Estimated by a model fitted to DFT

## cubic Cu$_{3}$NbSe$_{4}$(100)/cubic MgSe(100)
ML-r2SCAN+rVV10 results
ideal work of separation (W$_{sep}$): 0.82 J m-2

## orthorhombic Cu$_{3}$Al(100)/orthorhombic InSbS$_{3}$(001)
ML-r2SCAN+rVV10 results
remark: this method failed a lab check: work of separation
ideal work of separation (W$_{sep}$): 1.02 J m-2

## Mo(110) bonded to YF$_{3}$(001)
ML-r2SCAN+rVV10 results
remark: this method failed a lab check: a work of adhesion's change between two substrates
separation work: 0.88 J m-2

## P63/mmc Cd(0001) on P3121 BeF2(10-10)
ML-r2SCAN+rVV10 results
remark: this method failed a lab check: work of separation
ideal work of separation (W$_{sep}$): 0.42 J m-2

## I4/mmm NbPd3(112) on P4/mmm TiAl(001)
ML-r2SCAN+rVV10 results
ideal work of separation (W$_{sep}$): 4.46 J m-2

## orthorhombic SrIn$_{2}$O$_{4}$(001)/cubic CdTe(100)
ML-r2SCAN+rVV10 results
ideal work of separation (W$_{sep}$): 0.66 J m-2

## cubic TbTe(100)/cubic NaCl(100)
ML-r2SCAN+rVV10 results
remark: this method failed a lab check: work of separation
ideal work of separation (W$_{sep}$): 0.23 J m-2

## Fddd TiGe2(010) on I4/mcm Nb5Si3(110)
ML-r2SCAN+rVV10 results
ideal work of separation (W$_{sep}$): 3.43 J m-2